A fitted model's guesses for materials that may not exist (not simulated directly):

We ran ML-r²SCAN+rVV10 on the (001) surface of C22H40N10O8 [P-1] and found that its IP is 5.41 eV.

When Mn4VSi3O13(10-12) surface [P63/m] is calculated with ML-r²SCAN+U, the IP is 5.88 eV.

When the (010) surface of RbZnCl3 [Cmcm] is calculated with ML-r²SCAN+rVV10, the IP is 6.52 eV.

When the (102) surface plane of barium lanthanum mercury sulfide BaLa2HgS5 [I4/mcm] is calculated with ML-r²SCAN+rVV10, the IP is 5.10 eV.